Machine-learning estimates, not calculations

compound & symmetry & case & functional & result \\
\hline
LiTaO3 & R3c & interstitial Ge atoms with charge 0, rhombohedral & estimated HSE06 & migration barrier 0.82 eV \\
TiO2 & I41/amd & 0 state of interstitial Pd atoms, anatase & ML-estimated r2SCAN & rate-limiting migration barrier 0.89 eV \\
WSe2 & P63/mmc & interstitial S diffusion, bulk 2H, charge 0 & ML-predicted HSE06 & long-range migration barrier 1.08 eV \\
GaAs & - & P_Ga–V_Ga pair in the -1 charge state, zinc-blende & ML-predicted HSE06 & migration enthalpy 2.71 eV \\
wurtzite AlN & - & Sb interstitial [0] & surrogate r2SCAN & diffusion barrier 1.2 eV \\
HfSiO4 & I41/amd & W on interstitial sites [+4], zircon-type & ML-predicted r2SCAN & migration barrier 1.14 eV \\
ZnS & F-43m & vacancy-mediated Si diffusion, zinc-blende, on Zn's site, paired with a vacancy of Zn, charge 0 & ML-r2SCAN & diffusion barrier 2.06 eV \\
SiC & F-43m & Bi(C) diffusing via V(C) in the +2 charge state, 3C & ML-estimated r2SCAN & energy barrier for diffusion (excluding formation) 7.25 eV \\
ZnO & - & In in interstitial configuration with charge +1, wurtzite & surrogate HSE06 & migration energy 0.76 eV \\
Y3Al5O12 & Ia-3d & interstitial As carrying total charge -1, garnet & ML-estimated r2SCAN & energy barrier for diffusion (excluding formation) 0.7 eV \\
ZrO2 & P21/c & Ti migration by the interstitial mechanism, monoclinic, charge 0 & ML-estimated r2SCAN & energy barrier for diffusion (excluding formation) 2.57 eV \\
zinc-blende AlAs & - & Ga_int^+1 & ML-estimated HSE06 & diffusion barrier 1.23 eV \\
β-Ga2O3 & - & Nb interstitial in charge state +1 & surrogate r2SCAN & rate-limiting migration barrier 1.09 eV \\
BN & P63/mmc & Al on interstitial sites, q = 0, hexagonal & ML-predicted r2SCAN & long-range migration barrier 0.31 eV \\
HfO2 & Pca21 & Te_O bound to a nearest-neighbour O vacancy [0], polar orthorhombic & estimated HSE06 & migration energy 3.14 eV \\
α-Al2O3 & - & Nb_Al + V_Al complex in charge state -1 & ML-estimated HSE06 & rate-limiting migration barrier 2.74 eV \\